Machine-learning estimates, not calculations

lanthanum monoselenide (100) on beryllium(0001)
functional: ML-predicted r2SCAN+rVV10
work of separation: 1.8 J/m²

copper(II) sulfide (0001) on Rb2Se3(110)
functional: ML-predicted r2SCAN+rVV10
remark: this method failed a lab check: work of separation
work of separation: 0.5 J/m²

Mo(110) on WSi2(101) (molybdenum disilicide structure)
functional: ML-predicted r2SCAN+rVV10
remark: this method has passed no lab check, and failed one on pairs that react
work of separation: 4.4 J/m²

TmAu(110) on tungsten diselenide (0001)
functional: ML-predicted r2SCAN+rVV10
remark: this method failed a lab check: work of separation
work of separation: 1.1 J/m²

Fd-3m MgRh2O4(100) on Fm-3m NaBr(100)
functional: ML-predicted r2SCAN+rVV10
work of separation: 1.1 J/m²

platinum(100) on cubic germanium telluride (110)
functional: ML-predicted r2SCAN+rVV10
remark: this method failed a lab check: work of separation
work of separation: 2.7 J/m²

dinickel silicide (101) with a strontium(001) overlayer
functional: ML-predicted r2SCAN+rVV10
remark: this method has passed no lab check, and failed one on pairs that react
work of separation: 2.1 J/m²

diyttrium carbide (0001) on TiGa3(112)
functional: ML-predicted r2SCAN+rVV10
work of separation: 2.5 J/m²